formula, symmetry, case, functional, ionization potential [eV]
SrCa₄P₃O₁₂F, #173, "(112̄0) slab, from the bulk band edges", ML-DFT-HSE06, 6.7
Cs₂SiSb₂, #72, "(011) slab, from the bulk band edges", ML-DFT-r2SCAN, 2.7
Ca2Zn(BO3)2, C2/m, "(001) surface, from the bulk band edges", ML-DFT-r2SCAN, 5.1
TcMg₂N₃, #2, "(110) slab, from the bulk band edges", ML-DFT-HSE06, 4.1
Li2Pt(OH)6, P-3, "(0001) surface, from the bulk band edges", ML-DFT-HSE06, 5.6
InSr₂LiGe₂, #62, "(001) slab, from the bulk band edges", ML-DFT-HSE06, 2.4
CaZr₄As₆O₂₄, #148, "(101̄1) slab, from the bulk band edges", ML-DFT-r2SCAN, 8.3
YLiTe₂, #10, "(001) slab, from the bulk band edges", ML-DFT-HSE06, 4.5
NiTl₂GeO₄, #71, "(001) slab, from the bulk band edges", ML-DFT-HSE06, 5.1
Pb₂Ba₃, #96, "(105) slab, from the bulk band edges", ML-DFT-r2SCAN, 2.6
Sc2(SO4)3, R-3c, "(11-23) surface, from the bulk band edges", ML-DFT-r2SCAN, 7.9
Cu₂BaO₄, #88, "(001) slab, from the bulk band edges", ML-DFT-HSE06, 5.9